Surrogate-model predictions

We ran ML-predicted HSE06 on the Mo_Ga-N_i pair in β-Ga2O3 and found that its complex binding energy, Mo_Ga(0) + N_i(-1) → Mo_Ga–N_i(-1) is 0.53 eV.
We ran ML-HSE06 on a nearest-neighbor pair of a K atom at an interstitial site and substitutional Pt on the Si sublattice in diamond cubic Si and found that its binding energy in the neutral charge state is 0.92 eV.
When Ca on C moving with a neighbouring V_C [-4] in 4H-SiC is calculated with estimated r2SCAN, the rate-limiting migration barrier is 4.39 eV.
We ran surrogate HSE06 on a complex of arsenic substituting for oxygen and lutetium in place of one zirconium atom in zircon (ZrSiO4) (remark: shallow levels aren't counted) and found that its transition level above valence band (+1/0) is 2.24 eV.
When interstitially diffusing W [+2] in bixbyite Sc2O3 is calculated with ML-predicted r2SCAN, the migration barrier is 2.41 eV.
We ran surrogate HSE06 on the 1NN complex of Li on the In sublattice with Ta at a site normally held by Zn in crystalline InGaZnO4, with Ga and Zn ordered in rows and found that its fixed-charge binding energy for Li_In(-1) + Ta_Zn(+3) → Li_In–Ta_Zn(+2) is 1.2 eV.
When As on O's site next to In on Al's site in theta-Al2O3 is calculated with ML-estimated HSE06 (remark: shallow levels aren't counted), the +2/+1 level, VBM-referenced is 1.36 eV.
When Br substituting F and migrating via a F vacancy in charge state +1 in YF3 (orthorhombic) is calculated with surrogate r2SCAN, the migration barrier is 1.49 eV.
We ran estimated HSE06 on niobium in place of one tin atom next to a S_O substitution in rutile SnO2 (P42/mnm) and found that its binding energy with the Fermi level at the valence band's top is -0.91 eV.
When scandium replacing a titanium atom beside a Re_Sr substitution in tetragonal SrTiO3 is calculated with surrogate HSE06, the binding energy with pair and constituents neutral is 2.79 eV.
When the Ag_Ga-C_i pair in wurtzite GaN is calculated with ML-HSE06 (remark: shallow levels aren't counted), the (+1/0) level measured from the valence band maximum is 0.79 eV.
When the H_i defect next to N at an interstitial site in bixbyite In2O3 is calculated with ML-estimated HSE06, the charge-neutral pair binding energy is 1.82 eV.
We ran ML-estimated HSE06 on F substituting for C as a nearest neighbour of the P-on-C substitution in diamond and found that its Fermi-level-dependent binding energy at the conduction band's bottom is 5.41 eV.
We ran ML-predicted HSE06 on substitutional Be on the Hf sublattice paired with an extra, interstitial Na atom in monoclinic HfO2 (P21/c) (remark: shallow levels aren't counted) and found that its E(+1/-1) − E_VBM is 1.15 eV.
When the Y-on-Al substitution with the La_O substitutional defect as its nearest neighbour in rhombohedral LaAlO3 (R-3c) is calculated with surrogate HSE06, the complex binding energy for total charge +5 is 0.67 eV.
When Fe migration by the vacancy mechanism in TiO2 (P42/mnm) (rutile, on Ti's site, paired with a vacancy of Ti, charge 0) is calculated with surrogate r2SCAN, the migration energy is 1.85 eV.